Estimates for ideal, clean interfaces

- TaN (112̄0) (P6̄2m) on top of Mg₃Sb₂ (011̄1): estimated r²SCAN+rVV10 (remark: this method failed a lab check: work of separation) work of interfacial separation 1.1 J/m^2
- Bi (0001) bonded to Y-terminated aluminium diboride-type YB₂ (0001): estimated r²SCAN+rVV10 (remark: this method has passed no lab check, and failed one on pairs that react) work of separation (WoS) 1.2 J/m^2